Output of a DFT surrogate for real and hypothetical materials:

Task: estimate the ML-r²SCAN shifted to the HSE06 gap result for Li6MgBr8 (Fm-3m).
Answer: refractive index at 589 nm 1.85

Task: estimate the ML-r²SCAN+U shifted to the HSE06 gap result for BaAlCo4O7 (P1).
Answer: refractive index at 589 nm 2.25

Q: What does ML-r²SCAN shifted to the HSE06 gap give for InGa2CrS6 (C2/c)?
A: The refractive index at 589 nm is 2.94.

Task: estimate the ML-r²SCAN+rVV10 shifted to the HSE06 gap result for Ba4AsCl5 (C2/m).
Answer: refractive index at 589 nm 2.09